Machine-learning estimates, not calculations

We ran surrogate r2SCAN+rVV10 on a Mo (100)/LaPd<sub>3</sub> (100) stack and found that its W<sub>sep</sub> is 4.19 J m-2.

We ran surrogate r2SCAN+rVV10 on P-3m1 Ge2As2Te5(0001) on P63mc CdS(10-10) and found that its W<sub>sep</sub> is 0.29 J m-2.

We ran surrogate r2SCAN+rVV10 on P63/mmc Hf(0001) on R-3c Ni3C(10-14) and found that its W<sub>sep</sub> is 4.84 J m-2.

When a Na (100)/CdSnP<sub>2</sub> (100) stack is calculated with surrogate r2SCAN+rVV10 (remark: this method failed a lab check: work of separation), the W<sub>sep</sub> is 1.27 J m-2.

When a Ta<sub>2</sub>Si (112)/MoP<sub>2</sub> (111) stack is calculated with surrogate r2SCAN+rVV10, the W<sub>sep</sub> is 3.52 J m-2.

We ran surrogate r2SCAN+rVV10 on a MoGe<sub>2</sub> (101)/LuPd (100) stack and found that its W<sub>sep</sub> is 3.57 J m-2.

When a NbB<sub>2</sub> (11-20)/KInTe<sub>2</sub> (110) stack is calculated with surrogate r2SCAN+rVV10 (remark: this method failed a lab check: work of separation), the W<sub>sep</sub> is 1.29 J m-2.

When Cmcm CaAg(010) on Cc Cu2SiS3(010) is calculated with surrogate r2SCAN+rVV10 (remark: this method failed a lab check: work of separation), the W<sub>sep</sub> is 1.57 J m-2.